Properties predicted by machine learning for possibly hypothetical materials (not calculations)

MnAl5 (space group P4/mmm) | ML-r2SCAN | E_f -0.10 eV atom⁻¹